crystal & space group & case & method & remark & result \\
\hline
rhombohedral diantimony tritelluride & #166 & oxygen incorporated on the tellurium sublattice (O_Te) & ML-HSE06 hybrid DFT & further charges may be stable & ε(0/-1) − Ev 0.45 eV \\
hexagonal Ba2Au2AsP & #187 & - & ML-HSE06 hybrid DFT & - & predicted band gap 0.00 eV \\
Zn2V2O7 & C2/c & Si on V's site & ML-DD-RSH-CAM & further charges may be stable & ε(0/-1) − Ev 2.15 eV \\
triclinic strontium titanium trioxide & #2 & - & ML-r2SCAN meta-GGA & - & κL (avg., isotopically pure, 300 K, r2SCAN-BTE) 2.41 W/m-K \\